Formula & Theory & Remark & Electron barrier [eV] \\
\hline
hexagonal NbN(10$\bar{1}$0) contact to monoclinic GaTe(20$\bar{1}$) & ML-r²SCAN+rVV10 with HSE06 band edges & this method failed a lab check & 1.71 \\